Values estimated by a neural network for materials that may not exist (not simulated directly).

In$_{0.3125}$Ga$_{0.6875}$As$_{0.9375}$P$_{0.0625}$/InP, strained to In$_{0.25}$Ga$_{0.75}$P (110) by ML-HSE06 + SOC (remark: this method failed a lab check) → electron barrier from the first layer into the second -0.10 eV
In0.75Al0.25As0.75Sb0.25/InAs0.125P0.875 on GaSb(001) by ML-HSE06 + SOC (remark: this method failed a lab check) → electron barrier from the first layer into the second 0.03 eV
Ge$_{0.28125}$Si$_{0.71875}$/Ge$_{0.5}$Si$_{0.5}$, strained to Si$_{0.875}$Ge$_{0.125}$ (110) by ML-HSE06 + SOC (remark: this method failed a lab check) → electron barrier from the first layer into the second 0.06 eV
Ge$_{0.78125}$Si$_{0.21875}$/Sn$_{0.0625}$Si$_{0.9375}$, strained to Si$_{0.9375}$Ge$_{0.0625}$ (001) by ML-HSE06 + SOC (remark: this method failed a lab check) → electron barrier from the first layer into the second -0.30 eV